Calculated results with some random noise added

A defect pair of Mg at the Hf position and Y at the Hf position in ferroelectric orthorhombic HfO2 was studied in approximate HSE (remark: the host may rearrange around Mg_Hf(0)), where its binding energy (positive if they attract) (Mg_Hf(0) + Y_Hf(-1) → Mg_Hf–Y_Hf(-1)) equals 0.87 eV.
A defect pair of S at the O position and a Ga vacancy in beta-Ga2O3 (C2/m, No. 12) was studied in approximate HSE (remark: S_O–v_Ga can rearrange into a lower defect; v_Ga can rearrange into a lower defect), where its binding energy (positive if they attract) (between neutral defects) equals 4.13 eV.
A defect pair of Al at the Zr position and N at the O position in monoclinic ZrO2 (P21/c, No. 14) was studied in approximate HSE, where its binding energy (positive if they attract) (Al_Zr(-1) + N_O(-1) → Al_Zr–N_O(-2)) equals -0.37 eV.
Al on Zn's site next to Cl on S's site in zinc-blende ZnS (F-43m) was studied in approximate HSE (remark: Al_Zn–Cl_S(+2) is lower with its parts further apart), where its binding energy (positive if they attract) (Fermi level at the valence band's top) equals -0.59 eV.
A defect pair of La at the Hf position and Ta at the Hf position in HfZrO4 (Pc, No. 7) (an ordered alloy) was studied in approximate HSE, where its binding energy (positive if they attract) (La_Hf(-1) + Ta_Hf(0) → La_Hf–Ta_Hf(-1)) equals 0.28 eV.
A defect pair of In at the Zn position and the H interstitial in wurtzite ZnO (P63mc, No. 186) was studied in approximate HSE, where its binding energy (positive if they attract) (Fermi level at the valence band's top) equals -0.61 eV.
An oxygen–zirconium divacancy in zircon (ZrSiO4) was studied in approximate HSE (remark: the host may rearrange around v_O–v_Zr(+2); v_O–v_Zr(+2) may not be converged; the host may rearrange around v_Zr(0)), where its binding energy (positive if they attract) (v_O(+2) + v_Zr(0) → v_O–v_Zr(+2)) equals 1.37 eV.
Hf on Si's site next to interstitial O in beta-Si3N4 (P63/m) was studied in approximate HSE, where its binding energy (positive if they attract) (between neutral defects) equals 0.53 eV.
A defect pair of O at the C position and Ti at the Si position in 4H-SiC was studied in approximate HSE, where its binding energy (positive if they attract) (O_C(+1) + Ti_Si(0) → O_C–Ti_Si(+1)) equals 1.3 eV.
A defect pair of S on a lattice site and S on a lattice site in diamond cubic Si (Fd-3m, No. 227) was studied in approximate HSE, where its binding energy (positive if they attract) (between neutral defects) equals 2.3 eV.
A defect pair of Zn at the Al position and Zn at the Al position in w-AlN was studied in approximate HSE, where its binding energy (positive if they attract) (Zn_Al(0) + Zn_Al(0) → Zn_Al–Zn_Al(0)) equals 0.02 eV.
A defect pair of F at the O position and a Ge vacancy in rutile GeO2 (P42/mnm, No. 136) was studied in approximate HSE (remark: F_O–v_Ge(+2) can rearrange into a lower defect; the host may rearrange around F_O–v_Ge(+2); a lower state of F_O–v_Ge(+2) may be missing; F_O–v_Ge can rearrange into a lower defect; v_Ge(0) can rearrange into a lower defect; the host may rearrange around v_Ge(0); v_Ge can rearrange into a lower defect), where its binding energy (positive if they attract) (F_O(+1) + v_Ge(0) + h⁺ → F_O–v_Ge(+2)) equals 1.72 eV.
Within approximate HSE, a defect pair of antisite N on the O sublattice and antisite O on the N sublattice in Si2N2O (Cmc21, No. 36) is found to have a binding energy (positive if they attract) (N_O(-1) + O_N(+1) → N_O–O_N(0)) of 1.06 eV.
Within approximate HSE, a defect pair of Ti at the Hf position and a Si vacancy in HfSiO4 (I41/amd, No. 141) (remark: the host may rearrange around Ti_Hf–v_Si(-5); Ti_Hf–v_Si(-5) may not be converged; Ti_Hf–v_Si can rearrange into a lower defect; v_Si(-4) may not be converged; v_Si can rearrange into a lower defect) is found to have a binding energy (positive if they attract) (Ti_Hf(-1) + v_Si(-4) → Ti_Hf–v_Si(-5)) of -0.88 eV.
Within approximate HSE, O on As's site next to Te on As's site in zinc-blende GaAs (F-43m) (remark: the host may rearrange around O_As–Te_As(0)) is found to have a binding energy (positive if they attract) (between neutral defects) of 1.04 eV.
Within approximate HSE, a defect pair of antisite B on the N sublattice and Mg at the B position in hexagonal BN is found to have a binding energy (positive if they attract) (between neutral defects) of 3.03 eV.
Al on Ga's site next to interstitial Li in wurtzite GaN (P63mc) was studied in approximate HSE, where its binding energy (positive if they attract) (between neutral defects) equals -0.08 eV.
A defect pair of Be at the In position and N at the P position in zinc blende InP (F-43m, No. 216) was studied in approximate HSE, where its binding energy (positive if they attract) (between neutral defects) equals -0.27 eV.
Within approximate HSE, a defect pair of Y at the Al position and Zr at the Al position in α-Al2O3 (R-3c, No. 167) (remark: some electrons of Y_Al–Zr_Al(-2) may be the host's own) is found to have a binding energy (positive if they attract) (Y_Al(0) + Zr_Al(-1) + e⁻ → Y_Al–Zr_Al(-2)) of 1.09 eV.
A defect pair of Sb at the Si position and a Ge vacancy in zinc blende SiGe (F-43m, No. 216) (an ordered alloy) was studied in approximate HSE (remark: Sb_Si–v_Ge(-1) can rearrange into a lower defect; Sb_Si–v_Ge can rearrange into a lower defect; v_Ge(-2) can rearrange into a lower defect), where its binding energy (positive if they attract) (Sb_Si(+1) + v_Ge(-2) → Sb_Si–v_Ge(-1)) equals 1.74 eV.
Within approximate HSE, a defect pair of F at the O position and F at the O position in cubic Sc2O3 is found to have a binding energy (positive if they attract) (F_O(-1) + F_O(0) → F_O–F_O(-1)) of 0.44 eV.
A defect pair of an In vacancy and the H interstitial in bixbyite In2O3 (Ia-3, No. 206) was studied in approximate HSE (remark: the host may rearrange around v_In–H_i(+2); the host may rearrange around v_In(+1)), where its binding energy (positive if they attract) (v_In(+1) + H_i(+1) → v_In–H_i(+2)) equals 0.58 eV.
Within approximate HSE, a defect pair of Mg at the Zn position and an O vacancy in InGaZnO4 (P2/m, No. 10) (an ordered alloy) is found to have a binding energy (positive if they attract) (Mg_Zn(0) + v_O(0) → Mg_Zn–v_O(0)) of -0.69 eV.
A defect pair of As at the Si position and Ga at the Si position in α-quartz SiO2 was studied in approximate HSE, where its binding energy (positive if they attract) (As_Si(+1) + Ga_Si(-1) → As_Si–Ga_Si(0)) equals 1.42 eV.